Al₈RhSc₂ in P4/mmm by ML-r2SCAN => resistivity × MFP along the best axis 14 ×10⁻¹⁶ Ω m²
Sn₇Ru₂Ca₃ in Cmmm by ML-r2SCAN => resistivity × MFP along the best axis 15 ×10⁻¹⁶ Ω m²
MnFe5Al4 in P4/mmm by ML-r2SCAN => resistivity × MFP along the best axis 16 ×10⁻¹⁶ Ω m²
Ni₃Fe₃Re₂ in Pmmm by ML-r2SCAN => resistivity × MFP along the best axis 10 ×10⁻¹⁶ Ω m²
PdZrCa₂Sc in P4/mmm by ML-r2SCAN => resistivity × MFP along the best axis 18 ×10⁻¹⁶ Ω m²
Rh₂SrGe₄ in C2/m by ML-r2SCAN => resistivity × MFP along the best axis 14 ×10⁻¹⁶ Ω m²
TaNbO in I4mm by ML-r2SCAN => resistivity × MFP along the best axis 9 ×10⁻¹⁶ Ω m²
Mg₃Sc₄Ti₂V₄Si₇Au₃ in C2/c by ML-r2SCAN => resistivity × MFP along the best axis 28 ×10⁻¹⁶ Ω m²
SmPt12N6 in R-3m by ML-r2SCAN => resistivity × MFP along the best axis 15 ×10⁻¹⁶ Ω m²
Al3In9BiPAu8 in P-3m1 by ML-r2SCAN => resistivity × MFP along the best axis 14 ×10⁻¹⁶ Ω m²
Zn₂Cu₂PdAuTi₂ in P-4m2 by ML-r2SCAN => resistivity × MFP along the best axis 13 ×10⁻¹⁶ Ω m²
Rh₉Cr₄Sc₉MgCa in P4/mmm by ML-r2SCAN => resistivity × MFP along the best axis 22 ×10⁻¹⁶ Ω m²
PdLaCaSi₂ in C2/m by ML-r2SCAN => resistivity × MFP along the best axis 19 ×10⁻¹⁶ Ω m²
Ca₅Al₁₅P₄Au₂ in R-3 by ML-r2SCAN => resistivity × MFP along the best axis 23 ×10⁻¹⁶ Ω m²
Ca2ScRh4Sb3 in P-4m2 by ML-r2SCAN => resistivity × MFP along the best axis 21 ×10⁻¹⁶ Ω m²
Ge₆Nb₅Ru in Immm by ML-r2SCAN => resistivity × MFP along the best axis 17 ×10⁻¹⁶ Ω m²
GaZn₂Mg₃ in P4/mmm by ML-r2SCAN => resistivity × MFP along the best axis 8 ×10⁻¹⁶ Ω m²
In₃Mg₂Pd₂ in Cmmm by ML-r2SCAN => resistivity × MFP along the best axis 12 ×10⁻¹⁶ Ω m²
ZnRu₅Ti₂Si₂ in P4/mbm by ML-r2SCAN => resistivity × MFP along the best axis 11 ×10⁻¹⁶ Ω m²
Zn₂NbTi₂ in P-1 by ML-r2SCAN => resistivity × MFP along the best axis 14 ×10⁻¹⁶ Ω m²
Sm4GeO3 in I4/mmm by ML-r2SCAN => resistivity × MFP along the best axis 17 ×10⁻¹⁶ Ω m²
Ba5PdAu4 in P4/mmm by ML-r2SCAN => resistivity × MFP along the best axis 14 ×10⁻¹⁶ Ω m²
Sn₂NiDy₂ in C2/m by ML-r2SCAN => resistivity × MFP along the best axis 21 ×10⁻¹⁶ Ω m²
PtRh₅V₆ in Cmmm by ML-r2SCAN => resistivity × MFP along the best axis 8 ×10⁻¹⁶ Ω m²